A fitted model's guesses for known or invented materials.

With ML-r2SCAN+rVV10, we obtain for CuPd(110) on Ni2B(101) (CuAl2 structure) (remark: this method failed a lab check) a work of separation of 3.85 J/m².
Calculations on CaF₂(111) (fluorite structure) covered by Tl(0001) with ML-r2SCAN+rVV10 (remark: this method failed a lab check) yield a work of separation of 0.28 J/m².
With ML-r2SCAN+rVV10, we obtain for Ta-terminated TaN(101̄2) (tungsten carbide structure) covered by La(111) (remark: this method failed a lab check) a work of separation of 3.02 J/m².
With ML-r2SCAN+rVV10, we obtain for Sr(111) on YPO4(100) (zircon structure) (remark: this method failed a lab check) a work of separation of 0.83 J/m².
With ML-r2SCAN+rVV10, we obtain for Na(110) on CaO(001) (rock salt structure) (remark: this method failed a lab check) a work of separation of 0.33 J/m².
Calculations on TaN-terminated TaN(101̄1) (tungsten carbide structure) covered by W(110) with ML-r2SCAN+rVV10 (remark: this method failed a lab check) yield a work of separation of 4.39 J/m².
With ML-r2SCAN+rVV10, we obtain for Nb₂O₅(110) (B-type pentoxide structure) covered by Sr(111) (remark: this method failed a lab check) a work of separation of 2.25 J/m².
Calculations on Ga-terminated Ti₂GaC(0001) (211 MAX structure) covered by Sc(0001) with ML-r2SCAN+rVV10 (remark: this method failed a lab check) yield a work of separation of 3.43 J/m².
Calculations on CaF₂(110) (fluorite structure) covered by TiAl(101) with ML-r2SCAN+rVV10 (remark: this method failed a lab check) yield a work of separation of 0.70 J/m².
With ML-r2SCAN+rVV10, we obtain for NiAl(110) on Pt2Si(100) (ThH2 structure) (remark: this method failed a lab check) a work of separation of 3.19 J/m².
With ML-r2SCAN+rVV10, we obtain for YPO₄(100) (zircon structure) covered by TiN(001) (remark: this method failed a lab check) a work of separation of 0.77 J/m².
With ML-r2SCAN+rVV10, we obtain for RuO₂(101) (rutile structure) covered by Pb(111) (remark: this method failed a lab check) a work of separation of 1.19 J/m².
With ML-r2SCAN+rVV10, we obtain for RuSi(110) (caesium chloride structure) covered by Ca(111) (remark: this method failed a lab check) a work of separation of 2.37 J/m².
Calculations on Si₃N₄(101̄0) (β-silicon nitride structure) covered by Ce(001) with ML-r2SCAN+rVV10 (remark: this method failed a lab check) yield a work of separation of 3.31 J/m².
Calculations on Ni₂Si(100) (Co2Si structure) covered by Os(0001) with ML-r2SCAN+rVV10 (remark: this method failed a lab check) yield a work of separation of 4.41 J/m².
Calculations on N-terminated TaN(0001) (tungsten carbide structure) covered by Pd(111) with ML-r2SCAN+rVV10 (remark: this method failed a lab check) yield a work of separation of 2.79 J/m².
With ML-r2SCAN+rVV10, we obtain for CuAu(101) on VB(101) (CrB structure) (remark: this method failed a lab check) a work of separation of 3.10 J/m².
With ML-r2SCAN+rVV10, we obtain for YB₆(111) (calcium hexaboride structure) covered by Ir(001) (remark: this method failed a lab check) a work of separation of 4.06 J/m².
Calculations on NbO(110) (niobium monoxide structure) covered by Cu₃Au(111) with ML-r2SCAN+rVV10 (remark: this method failed a lab check) yield a work of separation of 2.61 J/m².
With ML-r2SCAN+rVV10, we obtain for NaF(110) (rock salt structure) covered by Au(001) (remark: this method failed a lab check) a work of separation of 0.53 J/m².
With ML-r2SCAN+rVV10, we obtain for V₂O₅(001) (shcherbinaite structure) covered by Ga(010) (remark: this method failed a lab check) a work of separation of 1.07 J/m².
With ML-r2SCAN+rVV10, we obtain for ZnWO₄(010) (wolframite structure) covered by Rh(001) (remark: this method failed a lab check) a work of separation of 1.24 J/m².
With ML-r2SCAN+rVV10, we obtain for VB(111) (CrB structure) covered by Cu(111) (remark: this method failed a lab check) a work of separation of 3.76 J/m².
With ML-r2SCAN+rVV10, we obtain for LiYF₄(101) (scheelite structure) covered by Cd(0001) (remark: this method failed a lab check) a work of separation of 0.31 J/m².